Approximate values: calculated results with some random noise added.

Modelling a C–Hf defect pair (C_O–Hf_Si) in α-quartz silica (P3221, trigonal) (remark: C_O–Hf_Si(+2) may not be converged; C_O–Hf_Si(+1) may not be converged; the host may rearrange around C_O–Hf_Si(+1); the host may rearrange around C_O–Hf_Si(+2)) with approximate hybrid DFT (HSE06), one finds that the double donor level (2+/1+) below Ec is 5.45 eV.
Approximate hybrid DFT (HSE06) double donor level (2+/1+) below Ec for an In–P defect pair (In_Ga–P_N) in wurtzite gallium nitride: about 3.29 eV.
For the transition level (1-/3-) below Ec for a Ge–Y defect pair (Ge_Zr–Y_Zr) in m-zirconia, the approximate hybrid DFT (HSE06) value is about 1.75 eV.
In this work, the acceptor level (0/1-) below Ec for Ge on Si's site next to a vacancy of C in 4H-SiC (P63mc) at the approximate hybrid DFT (HSE06) level is about 0.8 eV.
For a Mg–Mg defect pair (Mg_Hf–Mg_Hf) in monoclinic hafnium oxide (P21/c, monoclinic) (remark: the host may rearrange around Mg_Hf–Mg_Hf(0); the host may rearrange around Mg_Hf–Mg_Hf(-1)), the acceptor level (0/1-) below Ec expected from approximate hybrid DFT (HSE06) is about 4.84 eV.
Within approximate hybrid DFT (HSE06), the donor level (1+/0) below Ec for a N–Ti defect pair (N_C–Ti_Si) in 4H-silicon carbide (P63mc, hexagonal) comes to about 1.2 eV.
This section concerns an Al–O defect pair (Al_Ga–O_i) in beta-gallium oxide (C2/m, monoclinic), whose transition level (0/2-) below Ec in approximate hybrid DFT (HSE06) is 1.4 eV.
The approximate hybrid DFT (HSE06) number for the donor level (1+/0) below Ec of a Sn–Y defect pair (Sn_Hf–Y_Hf) in monoclinic hafnium oxide (P21/c, monoclinic) is 5.58 eV.
Checked the approximate hybrid DFT (HSE06) donor level (1+/0) below Ec for Al vacancy in α-Al2O3 (R-3c) (remark: the host may rearrange around v_Al(+1); v_Al can rearrange into a lower defect) and got about 7.3 eV.
Property: donor level (1+/0) below Ec; system: an In–Mg defect pair (In_Hf–Mg_Hf) in baddeleyite-type hafnium oxide (remark: the host may rearrange around In_Hf–Mg_Hf(+1); the host may rearrange around In_Hf–Mg_Hf(0)); approximate hybrid DFT (HSE06) value: about 5.6 eV.
